Learned estimates of DFT results for known or invented materials (not simulated directly).

With ML-DFT-r2SCAN, we obtain for crystalline HfIr on top of amorphous HfSiO<sub>4</sub> (remark: a learned potential made the glass) an unrelaxed work of separation of 2.97 J/m².
With ML-DFT-r2SCAN, we obtain for Al3Mg on amorphous Al2O3 with 7 O/nm² between them (remark: a learned potential made the glass) an unrelaxed work of separation of 2.95 J/m².
With ML-DFT-r2SCAN, we obtain for Au<sub>3</sub>Sc on top of amorphous ZrO<sub>2</sub> (remark: a learned potential made the glass) an unrelaxed work of separation of 2.24 J/m².
With ML-DFT-r2SCAN, we obtain for largely disordered LaZr on top of amorphous HfO<sub>2</sub> (remark: a learned potential made the glass) an unrelaxed work of separation of 3.55 J/m².
With ML-DFT-r2SCAN, we obtain for Zr on top of amorphous HfSiO<sub>4</sub> (remark: a learned potential made the glass) an unrelaxed work of separation of 2.76 J/m².
Calculations on crystalline Nb<sub>3</sub>MoC<sub>4</sub> on top of amorphous Al<sub>2</sub>O<sub>3</sub>, interfacial oxygen 4.5 nm⁻² with ML-DFT-r2SCAN (remark: a learned potential made the glass) yield an unrelaxed work of separation of 2.12 J/m².
With ML-DFT-r2SCAN, we obtain for largely disordered Be<sub>3</sub>Ni on top of amorphous ZrO<sub>2</sub>, interfacial oxygen 7 nm⁻² (remark: a learned potential made the glass) an unrelaxed work of separation of 3.87 J/m².
Calculations on Lu<sub>3</sub>Hf on top of amorphous SiO<sub>2</sub> with ML-DFT-r2SCAN (remark: a learned potential made the glass) yield an unrelaxed work of separation of 3.62 J/m².